Machine-learning estimates, not calculations

Calculations on Fd-3m CoAl2O4 (100) with an I4/mmm NbGa3 (001) overlayer with estimated r²SCAN+rVV10 (remark: this method failed a lab check: work of separation) yield an ideal work of separation (W_sep) of 1.43 J m-2. Calculations on Pa-3 PtAs2 (100) with a F-43m CdSe (110) overlayer with estimated r²SCAN+rVV10 yield an ideal work of separation (W_sep) of 0.69 J m-2. With estimated r²SCAN+rVV10, we obtain for P42/mnm MoO2(100) on P63/mmc C(0001) an ideal work of separation (W_sep) of 0.43 J m-2. Calculations on Pnma BaI2 (101) with a Pm-3m Sr3SnO (110) overlayer with estimated r²SCAN+rVV10 (remark: this method failed a lab check: work of separation) yield an ideal work of separation (W_sep) of 0.71 J m-2.